A fitted model's guesses (not first-principles results)

Calculations on a-HfO2 with an AgMo overlayer with ML-r²SCAN (remark: a learned potential made the glass) yield a W_sep (unrelaxed) of 0.8 J/m².

With ML-r²SCAN, we obtain for a-SiO2 with a Co3Hf overlayer (remark: a learned potential made the glass) a W_sep (unrelaxed) of 1.8 J/m².

With ML-r²SCAN, we obtain for Cr3Mn on amorphous ZrO2 (remark: a learned potential made the glass) a W_sep (unrelaxed) of 3.2 J/m².

Calculations on a-HfO2 with an Os3Lu overlayer, interfacial oxygen 2 nm⁻² with ML-r²SCAN (remark: a learned potential made the glass) yield a W_sep (unrelaxed) of 3.6 J/m².